Estimates for ideal, clean interfaces

{"compound": "rhombohedral CuCrO2(1-102) covered by rhombohedral GeTe(11-20)", "method": "ML-r2SCAN+rVV10", "ideal work of separation (W_sep) [J m⁻²]": 0.84}
{"compound": "orthorhombic SiS2(010) covered by hexagonal WSe2(0001)", "method": "ML-r2SCAN+rVV10", "ideal work of separation (W_sep) [J m⁻²]": 0.23}
{"compound": "orthorhombic Cr3C2(001) covered by cubic Co2MnAl(100)", "method": "ML-r2SCAN+rVV10", "ideal work of separation (W_sep) [J m⁻²]": 5.32}
{"compound": "Pm-3m ErMg(100) on P63/mmc Ho(0001)", "method": "ML-r2SCAN+rVV10", "ideal work of separation (W_sep) [J m⁻²]": 2.4}
{"compound": "tetragonal Ga2Te5(100) covered by monoclinic Zn3Mo2O9(001)", "method": "ML-r2SCAN+rVV10", "ideal work of separation (W_sep) [J m⁻²]": 0.69}
{"compound": "rhombohedral Sb2Te3(0001) covered by monoclinic SrNb2O6(011)", "method": "ML-r2SCAN+rVV10", "ideal work of separation (W_sep) [J m⁻²]": 0.3}
{"compound": "Cmcm Fe3Al2Si4(021) on Fm-3m ZrN(100)", "method": "ML-r2SCAN+rVV10", "ideal work of separation (W_sep) [J m⁻²]": 2.39}
{"compound": "cubic ThRh3(111) covered by tetragonal Ta2Ni(211)", "method": "ML-r2SCAN+rVV10", "ideal work of separation (W_sep) [J m⁻²]": 4.86}